ML estimates for known or invented materials (not simulated directly):

LuInO3 [P63cm, no. 185], at 300 K by ML-r2SCAN => isotopically pure lattice thermal conductivity 9 W/(m·K)
Rb2MgH2F2 [I4/mmm, no. 139] by ML-HSE06 => enthalpy of formation -1.7 eV atom⁻¹
Sr6Ni3Ag2H2Pd [R3m, no. 160] by ML-r²SCAN+U => predicted bandgap energy 0.0 eV
Pb4IF7 [Cmcm, no. 63] by ML-PBEsol+U => high-frequency dielectric constant 4.3
non-crystalline Ni49Cu31Zr20 by ML-r2SCAN (remark: a learned potential made the glass) => ρ 8.4 g/cc
Te8Se92 glass by ML-r2SCAN (remark: a learned potential made the glass) => low-frequency dielectric constant 10
MnSi2O6 [P-1, no. 2] by ML-r²SCAN+U => electron band mass 9 mₑ
FeZn3Si4(0 1 2) [P21/m, no. 11] by an ML model of the study of adsorption in HSE06+D4 (starting from r²SCAN's structures) => ΔE_ads of H (HSE06-D4) -0.6 eV
interface of Ga0.3125Al0.6875As with ZnSe0.625S0.375 grown on GaAs(001) by ML-HSE06 + SOC (remark: this method failed a lab check) => VBM of Al0.6875Ga0.3125As relative to ZnS0.375Se0.625 0.8 eV
VSe2/1L-MoS2 by ML-r²SCAN+rVV10 => work of separation without relaxation 0.3 J m⁻²
Co(SO4)Br [P-1], at 300 K by ML-r²SCAN+U => isotopically pure lattice thermal conductivity 1.9 W/(m·K)
BiO(NO3) [F-43m] by ML-r2SCAN => bulk modulus K 41 GPa
AgB2SbTe6 [C2/c, no. 15] by ML-r²SCAN+rVV10 => G 14 GPa
Pt5InSi [P4/mmm, no. 123], Si_Pt + Pt_Si antisite pair, charge: 0 by ML-r2SCAN => antisite pair formation energy (nearby sites) 2.5 eV
HfNi2Si2 on Ge(111) by ML-r2SCAN => interface energy E_int 1.1 J m⁻²
interface of β-Al0.25In0.5Ga1.25O3 with β-In0.25Al0.75GaO3 grown on β-AlIn0.25Ga0.75O3(001) by an ML model of a dielectric-dependent hybrid + SOC (remark: this method failed a lab check) => CBM of β-Al0.75In0.25GaO3 relative to β-Al0.25In0.5Ga1.25O3 0.7 eV
MgIn2SnSb4 [I-42m], (001) surface, from the bulk band edges by ML-r²SCAN+rVV10 => ionization energy 4.7 eV
ZrNb3GaB5 [P6/mmm] by ML-r2SCAN => resistivity ρ at 300 K 20 micro-ohm cm
NbSe2(0001)/CrN(100) interface by ML-r²SCAN+rVV10 with HSE06 band edges (remark: this method failed a lab check) => barrier height Φ_Bn 0.8 eV
a-Lu2O3 on top of 1L-MoTe2 by ML-r²SCAN with hybrid band edges (remark: a learned potential made the glass; this method failed a lab check) => CBM of Lu2O3 relative to MoTe2 2.6 eV
SrAu2Ga5 [C2/m, no. 12] by ML-r2SCAN => bulk modulus K 71 GPa
TlFeO(CO3) [P21/c] by ML-r²SCAN+U => electron band mass 15 mₑ
K2Rb2NpSnS6 [C2/c, no. 15], arsenic-for-sulfur substitution (As_{S}) by ML-r²SCAN+rVV10 with HSE06 band edges (remark: further charges may be stable) => acceptor level (0/−1) above E_v 1.5 eV
Ge22As6Te29Se43 glass by ML-r²SCAN+D3 (remark: a learned potential made the glass) => predicted band gap (tail states excluded) 1.3 eV